Estimated by a model fitted to DFT

1. indium(101) deposited on O-terminated delafossite-structured PtCoO2(01−11): ML-r2SCAN+rVV10 (remark: this method has passed no lab check, and failed one on pairs that react) ideal work of separation (W_sep) 2.06 J/m^2
2. film of Ti3Ge(110) on cuprous chromite (11-20): ML-r2SCAN+rVV10 (remark: this method failed a lab check: work of separation) separation work 2.66 J/m^2
3. film of CuAl(10-1) on dihafnium silicide (101): ML-r2SCAN+rVV10 separation work 3.4 J/m^2
4. film of BaCu2O2(001) on strontium pyrotantalate (010): ML-r2SCAN+rVV10 separation work 0.9 J/m^2
5. film of copper(110) on platinum(II) sulfide (100): ML-r2SCAN+rVV10 (remark: this method failed a lab check: work of separation) separation work 2.58 J/m^2
6. film of vanadium phosphide (10-10) on BaAg2(112): ML-r2SCAN+rVV10 separation work 1.57 J/m^2
7. film of molybdenum monocarbide (10-10) on mercuric iodide (001): ML-r2SCAN+rVV10 (remark: this method failed a lab check: work of separation) separation work 0.43 J/m^2
8. film of ruthenium(10-11) on TmAu(110): ML-r2SCAN+rVV10 separation work 3.94 J/m^2
9. film of PdCoO2(0001) on hexagonal molybdenum ditelluride (0001): ML-r2SCAN+rVV10 (remark: this method failed a lab check: work of separation) separation work 2.27 J/m^2
10. film of dititanium nitride (110) on palladium monotelluride (10-11): ML-r2SCAN+rVV10 separation work 3.65 J/m^2
11. film of BaPdS2(010) on tungsten diselenide (0001): ML-r2SCAN+rVV10 separation work 0.41 J/m^2
12. silver(111) deposited on lithiophosphate-structured lithium phosphate (110): ML-r2SCAN+rVV10 (remark: this method failed a lab check: a work of adhesion's change between two substrates) ideal work of separation (W_sep) 0.52 J/m^2
13. film of TbHg(100) on aluminum nitride (11-20): ML-r2SCAN+rVV10 (remark: this method failed a lab check: work of separation) separation work 2.85 J/m^2
14. film of BaCu2S2(100) on silver gallium sulfide (110): ML-r2SCAN+rVV10 separation work 1.09 J/m^2
15. film of Nb4O5(100) on Ca4P2O(110): ML-r2SCAN+rVV10 (remark: this method failed a lab check: work of separation) separation work 1.46 J/m^2
16. film of magnesium diboride (10-10) on rubidium hexachloroplatinate (111): ML-r2SCAN+rVV10 (remark: this method failed a lab check: work of separation) separation work 1.28 J/m^2